Calculated results with some random noise added

| formula | symmetry | case | functional | remark | result |
|---|---|---|---|---|---|
| θ-Al2O3 | - | vacant aluminum site beside fluorine on the oxygen site | approximate HSE06 | v_Al(-3) may not be converged | association energy for F_O(+1) + v_Al(-3) → F_O–v_Al(-2) 2.97 eV |
| 4H-SiC | - | S on C's site next to interstitial H | approximate HSE06 | - | neutral-state association energy 2.05 eV |
| HfZrO4 | Pc | nearest-neighbor pair of Mg replacing a Hf atom and Ga substituting for Hf, an ordered alloy | approximate HSE06 | the host may rearrange around Ga_Hf–Mg_Hf(+2); the host may rearrange around Ga_Hf(+1); the host may rearrange around Mg_Hf(+1); a lower state of Mg_Hf(+1) may be missing | binding energy of the complex formed via Ga_Hf(+1) + Mg_Hf(+1) → Ga_Hf–Mg_Hf(+2) 0.83 eV |
| cubic GaAs | - | B-on-Ga substitution directly beside one O atom in place of a host As atom | approximate HSE06 | - | neutral-state association energy -0.01 eV |
| α-quartz SiO2 | - | nearest-neighbor pair of a Sn atom occupying a Si site and substitutional Al on the Si sublattice | approximate HSE06 | - | binding energy with pair and constituents neutral 0.16 eV |
| zinc-blende GaSb | F-43m | Zn replacing a Ga atom paired with a Ga vacancy | approximate HSE06 | - | binding energy (attraction positive) for Zn_Ga(-1) + v_Ga(-2) → Zn_Ga–v_Ga(-3) -0.03 eV |
| SiGe, ordered as zinc blende (the real alloy is random) | - | vacant silicon site next to a H_i interstitial | approximate HSE06 | - | pair binding energy (v_Si(-2) + H_i(-1) → v_Si–H_i(-3)) 1.27 eV |
| beta-Si3N4 | P63/m | complex of Si replacing a N atom and Si on the N site | approximate HSE06 | Si_N–Si_N(-4) may not be converged; some electrons of Si_N–Si_N(-4) may be the host's own | transition level for -2/-4 relative to the VBM 5.94 eV |
| monoclinic HfO2 | - | Nb on the Hf site next to a Sc_Hf substitution | approximate HSE06 | - | binding energy (positive if they attract) (Nb_Hf(+1) + Sc_Hf(-1) → Nb_Hf–Sc_Hf(0)) 0.77 eV |
| wurtzite GaN | - | silicon at a gallium site beside fluorine at a nitrogen site | approximate HSE06 | - | binding energy (Fermi level at the valence band's top) -1.05 eV |
| TaN | P-6m2 | interstitially diffusing B, WC-type | approximate r2SCAN | - | hopping barrier for long-range diffusion (within the (0 0 1) plane) 0.3 eV |
| cubic Sc2O3 | Ia-3 | complex of an extra H atom between lattice sites and the Zr_Sc substitutional defect at nearest-neighbour separation | approximate HSE06 | - | Fermi-level-dependent binding energy at mid-gap -0.35 eV |